{"compound": "Hf₄OSiC₂", "space_group": "#187", "method": "ML-r²SCAN", "ħω_p,min [eV]": 3.07}
{"compound": "La3CuSiS7", "space_group": "P63", "system": "(11-20) surface, from the bulk band edges", "method": "ML-HSE06", "electron affinity [eV]": 2.50}
{"compound": "HfIrAlPt", "space_group": "Pmmm", "method": "ML-r²SCAN", "elastic constant C12 [GPa]": 183}
{"compound": "Zr₆Zn₂Sb", "space_group": "#189", "method": "ML-r²SCAN", "electronic density of states N(E_F) with SO coupling [per eV per atom]": 0.93}
{"compound": "Mn2Pd6Ag", "space_group": "C2/m", "method": "ML-r²SCAN", "N(E_F) [per eV per atom]": 0.454}
{"compound": "Rb₁₆Po₄Se₃S", "space_group": "#123", "method": "ML-r2SCAN+rVV10", "Debye temperature from the mean lattice vibrational frequency [K]": 136}
{"compound": "TaMoN (001)/ZrCoBi (110)", "method": "ML-r2SCAN+rVV10", "shortest interatomic distance across the interface [angstrom]": 2.03}
{"compound": "P26H20N2O8", "space_group": "P-1", "method": "ML-r2SCAN+rVV10", "average volume per atom [Å^3/atom]": 15.1}